These calculated values have been blurred a little, so none is exact

approximate HSE06 run on hexagonal GaN, extra, interstitial nitrogen atom finished: depth of the +3/+2 level below the CBM = 3.25 eV
approximate HSE06 run on diamond-cubic Ge, N on the Ge site beside B on the Ge site finished: -3/-4 thermodynamic level below the CBM = -0.1 eV
approximate HSE06 run on anatase TiO2, Al_Ti-F_O complex finished: depth of the +1/0 level below the CBM = 3.36 eV
approximate HSE06 run on bixbyite Sc2O3, complex of aluminum substituting for scandium and a N_O substitution finished: 0/-1 thermodynamic level below the CBM = 3.52 eV
approximate HSE06 run on diamond cubic Si, vacancy of Si next to a vacancy of Si finished: charge transition level (0/-1) below the conduction band minimum = 0.47 eV
approximate HSE06 run on hexagonal La2O3, Al on La's site next to interstitial O finished: CBM-referenced depth of ε(0/-2) = 3.4 eV
approximate HSE06 run on β-Ga2O3, N on O's site next to S on O's site finished: +3/+1 transition level relative to the CBM (downward) = 2.7 eV
approximate HSE06 run on HfZrO4 in Pc, Al substituting for Zr next to Ti substituting for Hf, an ordered alloy finished: transition level below conduction band (0/-1) = 4.64 eV
approximate HSE06 run on β-Si3N4, vacancy on the silicon site paired with an O_i interstitial (remark: v_Si–O_i(-1) can rearrange into a lower defect; v_Si–O_i(-2) can rearrange into a lower defect; v_Si–O_i can rearrange into a lower defect) finished: -1/-2 thermodynamic level below the CBM = 3.46 eV